formula & theory & remark & modulus of elasticity [GPa] \\
\hline
melt-quenched amorphous As0.07Sb0.58Te0.21Se0.14 & ML-r²SCAN+rVV10 & a learned potential made the glass & 26.0 \\
melt-quenched amorphous C-H (49 at.% H, balance C, density 1.895 g/cm³) & ML-r²SCAN+rVV10 & a learned potential made the glass & 138 \\
melt-quenched amorphous Mg0.63In0.22Zn0.15O1.11 & ML-r²SCAN+rVV10 & a learned potential made the glass & 117 \\
melt-quenched amorphous Si–B–N (51 at.% Si, 26 at.% B and 23 at.% N, density 2.852 g/cm³) & ML-r²SCAN+rVV10 & a learned potential made the glass & 203 \\
melt-quenched amorphous Ge0.35Te0.14S0.51 & ML-r²SCAN+rVV10 & a learned potential made the glass & 20.1 \\
amorphous Sn33Cr27Ga21In19 oxide & ML-r²SCAN+rVV10 & a learned potential made the glass & 101 \\
melt-quenched amorphous Si0.24P0.56Se0.2 & ML-r²SCAN+rVV10 & a learned potential made the glass & 31.4 \\
amorphous O38Si34Hf28 oxide & ML-r²SCAN+rVV10 & a learned potential made the glass & 76 \\